Machine-learning estimates, not calculations

With ML-predicted HSE06, we obtain for a Nb substitutional on Hf neighboring a Cd substitutional on Hf in monoclinic hafnia in P2₁/c, No. 14 (remark: shallow levels aren't counted) a (2-/3-) level relative to the valence band maximum of 5 eV.

With surrogate HSE06, we obtain for a Mg substitutional on Al neighboring a Fe substitutional on Al in theta-aluminum oxide in C2/m, No. 12 (remark: shallow levels aren't counted) a (2+/+) level relative to the valence band maximum of 0 eV.

Calculations on a Te substitutional on O neighboring a Ca substitutional on Ga in β-gallium(III) oxide in C2/m, No. 12 with ML-estimated HSE06 yield a binding energy of the complex (energy cost of separating the pair) for Ca_Ga (q = 0) + Te_O (q = +4) ⇌ (Ca_Ga-Te_O) (q = +4) of 2.11 eV.

With ML-HSE06, we obtain for C on O's site next to interstitial Cr in α-quartz SiO2 in P3221 a binding energy of the complex (energy cost of separating the pair) for C_O (q = -1) + Crᵢ (q = 0) ⇌ (C_O-Crᵢ) (q = -1) of 2.87 eV.

With ML-estimated HSE06, we obtain for a vanadium substitutional on Si neighboring an In substitutional on Si in 4H-silicon carbide in P6₃mc, No. 186 a binding energy of the complex (energy cost of separating the pair) for In_Si (q = -1) + vanadium_Si (q = 0) ⇌ (In_Si-vanadium_Si) (q = -1) of 0.19 eV.

Calculations on Be on Si's site next to a vacancy of Si in β-Si3N4 in P63/m with ML-HSE06 yield a binding energy of the complex (energy cost of separating the pair) for Be_Si (q = -1) + V_Si (q = 0) ⇌ (Be_Si-V_Si) (q = -1) of 1.09 eV.

With ML-predicted r²SCAN, we obtain for Ga-vacancy-assisted migration of Ga-site Ta in zincblende gallium arsenide (1- charge state) a migration barrier of 2.02 eV.

With ML-estimated HSE06, we obtain for C on N's site next to Sr on Al's site in wurtzite AlN in P63mc (remark: shallow levels aren't counted) a (2+/0) level relative to the valence band maximum of 1.13 eV.